According to ML-HSE06, Ra2TaN3 (C2/c) has an electronic dielectric constant of 5.38. At the ML-r²SCAN with HSE06 band edges level, the Y2C/O-terminated diamond(001) contact (remark: this method failed a lab check) shows a barrier height ΦBn of 3.92 eV. At the ML-r²SCAN with HSE06's shift level, amorphous As19Ga81 (remark: a learned potential made the glass; this method failed a lab check) shows a predicted E_Tauc of 0.93 eV. According to ML-r2SCAN, amorphous Si84La9Mg7 oxide (remark: a learned potential made the glass) has a predicted energy gap including band tails of 4.47 eV. According to ML-r2SCAN, Sr3Mg6Cu9Rh6Au8 (I4/mmm) has a plasma frequency of 3.55 eV. At the ML-r2SCAN level, the (11-23) face of Ba8HfZn3Ga2Ir (R3) shows a r²SCAN adsorption energy of F of -3.03 eV. At the ML-r²SCAN+rVV10 with HSE06 band edges level, the Au(100)/monolayer SnS2 contact (remark: this method failed a lab check) shows a barrier height ΦBn of 0.18 eV. At the ML-r²SCAN+rVV10 with HSE06 band edges level, Dy(10-10) deposited on Ca4P2O(001) (remark: this method failed a lab check; 4f levels left out) shows a barrier height ΦBn of 0.07 eV.